Values estimated by a neural network for possibly hypothetical materials (not calculations).

Calculations on K(110) on a TiB(101) (FeB type) substrate with ML-r²SCAN+rVV10 (remark: this method failed a lab check) yield a W<sub>sep</sub> of 1.03 J/m2.
With ML-DFT-r2SCAN, we obtain for an Au<sub>3</sub>Al gate electrode on ZrO<sub>2</sub> (remark: a learned potential made the glass) a work of separation W<sub>sep</sub> without relaxation of 1.52 J/m2.